ML estimates for possibly hypothetical materials (not simulated directly).

When R32 Ni3Se2 (10-11)/I-4 Cu2ZnSnS4 (100) is calculated with ML-r2SCAN+rVV10, the shortest distance across is 2.2 Å. When Fm-3m NaF (100)/C2/m Lu2Si2O7 (110) is calculated with ML-r2SCAN+rVV10, the shortest distance across is 2.2 Å. When P213 PdGa (110)/I4/mmm Bi2O2Se (103) is calculated with ML-r2SCAN+rVV10, the shortest distance across is 1.9 Å. We ran ML-r2SCAN+rVV10 on Fm-3m ErSb (100)/Pnma Sr2Ge (001) and found that its shortest distance across is 2.9 Å.